Estimated by a model fitted to DFT

| compound | case | method | migration barrier [eV] |
|---|---|---|---|
| 3C-SiC | vacancy-assisted diffusion of substitutional manganese on silicon sites, neutral | ML-predicted HSE06 hybrid DFT | 5.21 |